Estimated by a model fitted to DFT

ML-estimated HSE06 predicts that the W_Zr-Na_Zr complex in hafnium zirconate [Pc, No. 7] (ordered mixed crystal) has a pairing energy for (Na_Zr–W_Zr)• from Na_Zr′ + W_Zr•• (positive = bound) of 0.67 eV.
ML-predicted HSE06 gives the C_O-Ag_Al complex in alpha-aluminum(III) oxide (remark: shallow levels aren't counted) a trap level E_t − E_v (0/+) of 2.92 eV.
surrogate HSE06 gives Ba on Hf's site next to O on Hf's site in monoclinic HfO2 [P21/c] (remark: shallow levels aren't counted) a trap level E_t − E_v (3-/2-) of 3.69 eV.
ML-predicted HSE06 gives the V_Al-Li_Al complex in wurtzite aluminium nitride (remark: shallow levels aren't counted) a trap level E_t − E_v (3-/2-) of 2.9 eV.
ML-r²SCAN predicts that N migration by the vacancy mechanism in SiC [F-43m] (3C, on Si's site, paired with a vacancy of Si, charge +1) has a migration barrier of 6.68 eV.
ML-r²SCAN gives migration of the P_Ge–V_Ge pair in diamond-cubic germanium [Fd-3m, No. 227] (q = +1) a migration barrier of 1.35 eV.
surrogate HSE06 gives the F_i-Cl_i complex in hexagonal gallium mononitride a pairing energy for (Cl_i–F_i)× from Cl_i• + F_i′ (positive = bound) of 1.3 eV.
ML-estimated HSE06 gives Sb on Ga's site next to interstitial Co in CuAu-I ordered InGaAs2 [P-4m2] (an ordered alloy) a pairing energy for (Sb_Ga–Co_i)••• from Sb_Ga•• + Co_i• (positive = bound) of -0.68 eV.